Rough figures, taken from calculations and perturbed at random

Within approximate hybrid DFT (HSE06), P on Si's site next to interstitial H in HfSiO4 (I41/amd) (remark: some electrons of P_Si–H_i(-4) may be the host's own; some electrons of P_Si(-3) may be the host's own) is found to have a binding energy (positive if they attract) (P_Si(-3) + H_i(-1) → P_Si–H_i(-4)) of -0.01 eV.
Within approximate hybrid DFT (HSE06), the N_O–N_O complex in Cu2O (Pn-3m) is found to have a binding energy (positive if they attract) (N_O(-1) + N_O(-1) → N_O–N_O(-2)) of -0.59 eV.
Within approximate hybrid DFT (HSE06), the S_O–In_Ga complex in β-Ga2O3 (remark: In_Ga–S_O(+4) may not be converged; S_O(+4) may not be converged; the host may rearrange around S_O(+4)) is found to have a binding energy (positive if they attract) (Fermi level at the host's own trapped hole's level) of -0.22 eV.
The F_i–F_N complex in hexagonal GaN was studied in approximate hybrid DFT (HSE06) (remark: F_i can rearrange into a lower defect), where its binding energy (positive if they attract) (between neutral defects) equals 4.48 eV.
Within approximate hybrid DFT (HSE06), the Mg_Si–B_Si complex in 4H-SiC (P63mc) (remark: B_Si–Mg_Si can rearrange into a lower defect) is found to have a binding energy (positive if they attract) (B_Si(-1) + Mg_Si(-2) → B_Si–Mg_Si(-3)) of -0.65 eV.
The N_O–N_O complex in anatase TiO2 was studied in approximate hybrid DFT (HSE06) (remark: a level of N_O–N_O may be missing), where its transition level below conduction band (+2/-2) equals 0.13 eV.
Within approximate hybrid DFT (HSE06), Al on Hf's site next to Nb on Hf's site in monoclinic HfO2 (P21/c) is found to have a transition level above valence band (0/-1) of 4.04 eV.
Within approximate hybrid DFT (HSE06), Cl on O's site next to Sn on Zn's site in wurtzite ZnO (P63mc) is found to have a binding energy (positive if they attract) (Cl_O(+1) + Sn_Zn(+2) → Cl_O–Sn_Zn(+3)) of -1.65 eV.
Be on B's site next to a vacancy of B in h-BN (P63/mmc) was studied in approximate hybrid DFT (HSE06) (remark: Be_B–v_B(0) can rearrange into a lower defect; Be_B–v_B(0) has rearranged away from the named sites; Be_B–v_B can rearrange into a lower defect; v_B can rearrange into a lower defect), where its binding energy (positive if they attract) (Be_B(0) + v_B(0) → Be_B–v_B(0)) equals 2.65 eV.
Within approximate hybrid DFT (HSE06), Al on Sn's site next to N on O's site in rutile SnO2 (P42/mnm) (remark: N_O(+4) may not be converged; the host may rearrange around N_O(+4)) is found to have a binding energy (positive if they attract) (Al_Sn(0) + N_O(+4) → Al_Sn–N_O(+4)) of 4.45 eV.
Within approximate hybrid DFT (HSE06), the V_Si–C_Si complex in diamond cubic Si (Fd-3m) is found to have a binding energy (positive if they attract) (between neutral defects) of 0.01 eV.
N migration by the interstitial mechanism in ZnS (F-43m) (zinc-blende, charge +1, unpaired electrons: 2) was studied in approximate hybrid DFT (HSE06) (remark: If the spin changes on the way, to 0 unpaired electrons, the barrier in r2SCAN could be as low as 1.32 eV; If the spin changes on the way, to 0 unpaired electrons, the barrier in HSE06 could be as low as 1.35 eV; In r2SCAN, in the smaller cell, this record's own spin lies at only 1.59 eV at the highest saddle of the path with 0 unpaired electrons), where its migration barrier (in all three dimensions) equals 1.72 eV.
Within approximate DFT (r2SCAN), interstitial B (B_i) diffusion in InP (F-43m) (zinc-blende, +3 charge state) (remark: The lowest form's or the saddle's largest moves, in the smaller cell and then in HSE06, add up to over 0.8 Å, so HSE06's value is less sure) is found to have a migration barrier (in all three dimensions) of 1.48 eV.
C on Al's site next to a vacancy of Al in alpha-Al2O3 (R-3c) was studied in approximate hybrid DFT (HSE06), where its transition level above valence band (+2/+1) equals 0.51 eV.
Within approximate hybrid DFT (HSE06), the O_i–C_N complex in beta-Si3N4 is found to have a transition level above valence band (0/-1) of 1.34 eV.
The Mg_Si–C_Si complex in α-quartz SiO2 (P3221) was studied in approximate hybrid DFT (HSE06) (remark: C_Si–Mg_Si can rearrange into a lower defect), where its binding energy (positive if they attract) (C_Si(0) + Mg_Si(-2) → C_Si–Mg_Si(-2)) equals 1.16 eV.